Estimates for ideal, clean interfaces

[ML-predicted r2SCAN+rVV10] cubic Ba3SnO(100)/hexagonal Ti5Si3(10-10) interface: work of separation = 1.92 J/m²
[ML-predicted r2SCAN+rVV10] tetragonal TaO2(110)/orthorhombic YGe3(010) interface: work of separation = 2.34 J/m²
[ML-predicted r2SCAN+rVV10] orthorhombic LaGaO3(100)/monoclinic LaTaO4(001) interface: work of separation = 1.74 J/m²
[ML-predicted r2SCAN+rVV10] hexagonal Pt2Ge(10-11)/cubic RhSi(100) interface: work of separation = 2.87 J/m²
[ML-predicted r2SCAN+rVV10] hexagonal Pd2Si(10-10)/monoclinic PrCuS2(001) interface (remark: this method failed a lab check: work of separation): work of separation = 1.55 J/m²
[ML-predicted r2SCAN+rVV10] cubic NdSb(100)/tetragonal Sn(110) interface: work of separation = 0.97 J/m²
[ML-predicted r2SCAN+rVV10] tetragonal Th2N2Te(101)/cubic FeSi(110) interface: work of separation = 1.51 J/m²
[ML-predicted r2SCAN+rVV10] hexagonal Hf(10-11)/cubic PtAs2(100) interface (remark: this method failed a lab check: work of separation): work of separation = 3.69 J/m²
[ML-predicted r2SCAN+rVV10] cubic Ir(111)/cubic Au(110) interface: work of separation = 3.11 J/m²
[ML-predicted r2SCAN+rVV10] cubic Pd(100)/monoclinic Ta2Te3(20-1) interface: work of separation = 1.67 J/m²
[ML-predicted r2SCAN+rVV10] cubic Ca3BiN(110)/trigonal GaPO4(10-12) interface: work of separation = 1.86 J/m²
[ML-predicted r2SCAN+rVV10] I4/mcm CoSn2(101) on Fm-3m HfN(100): work of separation = 1.74 J/m²